# Properties predicted by machine learning for materials that may not exist (not first-principles results)

According to ML-r2SCAN+rVV10, La5Sb2AsN [P4/mmm] has a mean ε2 over 800–2500 nm (interband only, no Drude term) of 12.9.
At the ML-DFT (r2SCAN) level, La8Mg2AgSn3Pd9 [Immm] shows a mean ε2 over 800–2500 nm (interband only, no Drude term) of 33.1.
According to ML-DFT (r2SCAN), SrZn3Al2 [Cmcm] has a mean ε2 over 800–2500 nm (interband only, no Drude term) of 43.3.
At the ML-DFT (r2SCAN) level, Mg2Pd5Au [P3m1] shows a mean ε2 over 800–2500 nm (interband only, no Drude term) of 38.5.
According to ML-DFT (r2SCAN), Ca7FeGe7Bi2Pd16 [I41md] has a mean ε2 over 800–2500 nm (interband only, no Drude term) of 37.8.
According to ML-r2SCAN+rVV10, Y4Zr2SnSe6N2 [C2/c] has a mean ε2 over 800–2500 nm (interband only, no Drude term) of 5.7.
According to ML-DFT (r2SCAN), Sc2VFe15Co2B2 [P4/mbm] has a mean ε2 over 800–2500 nm (interband only, no Drude term) of 46.6.
At the ML-DFT (r2SCAN) level, Nb5Os6Sn [Immm] shows a mean ε2 over 800–2500 nm (interband only, no Drude term) of 36.4.
At the ML-DFT (r2SCAN) level, CaFeAu3 [Pm-3m] shows a mean ε2 over 800–2500 nm (interband only, no Drude term) of 41.1.
At the ML-DFT (r2SCAN) level, Ba8Pd3Pt [R-3m] shows a mean ε2 over 800–2500 nm (interband only, no Drude term) of 17.8.
According to ML-DFT (r2SCAN), Hf3Ti2Ag [P4/mmm] has a mean ε2 over 800–2500 nm (interband only, no Drude term) of 44.8.
According to ML-DFT (r2SCAN), Ba2ZrRh3 [Cmmm] has a mean ε2 over 800–2500 nm (interband only, no Drude term) of 27.7.
According to ML-DFT (r2SCAN), La4Rh3Ga [Pmm2] has a mean ε2 over 800–2500 nm (interband only, no Drude term) of 38.0.
According to ML-DFT (r2SCAN), MgSc3N3 [I-43m] has a mean ε2 over 800–2500 nm (interband only, no Drude term) of 13.4.
According to ML-DFT (r2SCAN), YAg2Au9 [P63/mcm] has a mean ε2 over 800–2500 nm (interband only, no Drude term) of 51.2.
According to ML-DFT (r2SCAN), Cu4Zn3Al [R-3m] has a mean ε2 over 800–2500 nm (interband only, no Drude term) of 2.2.
At the ML-DFT (r2SCAN) level, Zr8Si [I4/mmm] shows a mean ε2 over 800–2500 nm (interband only, no Drude term) of 58.9.
At the ML-DFT (r2SCAN) level, SrSe2La [Pnma] shows a mean ε2 over 800–2500 nm (interband only, no Drude term) of 6.6.
According to ML-DFT (r2SCAN), Ti4SnSiN2 [R3m] has a mean ε2 over 800–2500 nm (interband only, no Drude term) of 35.7.
At the ML-DFT (r2SCAN) level, Hf2TaGe6 [C222] shows a mean ε2 over 800–2500 nm (interband only, no Drude term) of 32.8.
At the ML-DFT (r2SCAN) level, Ca2BeSn3Pd [Pmmn] shows a mean ε2 over 800–2500 nm (interband only, no Drude term) of 22.0.
According to ML-DFT (r2SCAN), La3AuIn2 [P4/mmm] has a mean ε2 over 800–2500 nm (interband only, no Drude term) of 35.4.
At the ML-DFT (r2SCAN) level, DyPtGe [P-62m] shows a mean ε2 over 800–2500 nm (interband only, no Drude term) of 17.8.
According to ML-DFT (r2SCAN), CoNi5Pt4Rh2 [P4/nmm] has a mean ε2 over 800–2500 nm (interband only, no Drude term) of 58.7.